Neural-network predictions for possibly hypothetical materials

Compound; Space group; Theory; Result
triclinic Sc₄SiSbSe₂; P1, no. 1; ML-r²SCAN; transverse sound velocity 3.26 km s⁻¹
monoclinic Tl₂MoO₄(AsO₃)₂; C2/c, no. 15; ML-r2SCAN+rVV10 and r2SCAN; combined IR intensity of all vibrational modes 12299 km/mol